Surrogate-model predictions

Crystal; Theory; Remark; Ideal work of separation [J/m2]
Sr₂PdO₃(001) with a Cr(110) overlayer; surrogate r2SCAN+rVV10; this method failed a lab check: work of separation; 1.87
NaCl(100) with a PtSb(101̄0) overlayer; surrogate r2SCAN+rVV10; this method failed a lab check: work of separation; 0.23
Rh(111)/TaN-terminated Ta₂N(112̄1) interface; surrogate r2SCAN+rVV10; this method has passed no lab check, and failed one on pairs that react; 5.2
TiRu(110) with a LaGa₂(101̄2) overlayer; surrogate r2SCAN+rVV10; -; 2.95